Output of a DFT surrogate for real and hypothetical materials (not simulated directly).

ML-r2SCAN+rVV10 gives the interface between Tl(0001) and NiSi₂(111) (remark: this method failed a lab check) a work of separation W_sep of 1.23 J/m^2.
ML-r2SCAN predicts that PdTi₃C₂ (No. 194) has a room-temperature resistivity of 36.4 μΩ·cm.
ML-r2SCAN predicts that Zr2Pd on GaAs(110) has an interface energy of -0.25 J/m^2.
ML-r2SCAN+rVV10 with HSE06 band edges gives the interface between Mo(110) and NaTaO₃(001) a Schottky barrier height for electrons of 0.14 eV.
ML-r2SCAN with HSE06 band edges gives a film of HfRu on InGaAs₂(001) (remark: this method failed a lab check) a Schottky barrier height for electrons of -0.12 eV.
ML-r2SCAN predicts that Nb₂CaRa₃O₉ (No. 2) has an ε_inf of 4.41.
ML-r2SCAN gives the Ta₂ZnSr₃O₉(01-12) surface (No. 164) an ionization potential (IP) of 5.89 eV.
ML-HSE06 gives Lu₇Y₇Rb₇B₂Sb₇O₄₅ (No. 5) a static dielectric constant κ of 10.9.
ML-r2SCAN gives Dy2AgAl6Ga4 (R-3m) a modulus of rigidity of 47.8 GPa.
ML-r2SCAN+rVV10 gives Ag₃Y₅Cs₆I₁₈Cl₈ (No. 4) a ΔH_f of -1.71 eV atom⁻¹.
ML-r2SCAN predicts that Sr₅GeP₂ (No. 19) has a ΔH_f of -1.02 eV atom⁻¹.
ML-r2SCANh predicts that PtTlKF₆ (No. 163) has a ΔH_f of -2.09 eV atom⁻¹.
ML-r2SCAN gives SrRh2Ga5 (Immm) a predicted band gap E_g of 0.00 eV.
ML-r2SCAN gives GaRb₃F₆ (No. 14) an effective mass of holes of 32.2 m₀.
ML-r2SCAN+U predicts that Co₃YS₆ (No. 12) has a predicted band gap E_g of 0.98 eV.
ML-r2SCAN+rVV10 predicts that SnZnS₂ (No. 59) has a ΔH_f of -0.61 eV atom⁻¹.
an ML model of a dielectric-dependent hybrid + SOC gives the interface of LaInO₃ with Sr₀.₅Pb₀.₅TiO₃, pseudomorphic on KTaO₃(001) (remark: this method failed a lab check) a valence band offset E_v(LaInO₃) − E_v(Sr₀.₅Pb₀.₅TiO₃) of -0.75 eV.
ML-r2SCAN predicts that a neutral titanium vacancy defect (Vac_Ti) in TiB₄ (No. 127) (Ti-rich limit) has a ΔE_f of 3.08 eV.
ML-r2SCAN predicts that Ag₃Ga₃Zn₃Te₂I₁₆ (No. 82) has a ΔH_f of -0.52 eV atom⁻¹.
ML-r2SCAN+rVV10 predicts that Fr₄HBr₃ (No. 148) has an effective mass of holes of 12.9 m₀.
ML-r2SCAN predicts that ZrY₂O₅ (No. 15) has a modulus of rigidity of 69 GPa.
an ML model of a learned potential gives melt-quenched amorphous Si₀.₃₆Mg₀.₃₅Al₀.₂₄Ti₀.₀₅Ox a mass density ρ_m of 2.66 g/cm3.
ML-r2SCAN+rVV10 with HSE06 band edges gives a tetragonal PdHg(101) contact to orthorhombic Zn₂SnO₄(001) [spinel (100)] (remark: this method failed a lab check) a Schottky barrier height for electrons of 0.61 eV.
ML-r2SCAN+rVV10 predicts that Ag₂FeY₁₂LiO₂₁ (No. 146) has an incompressibility of 134 GPa.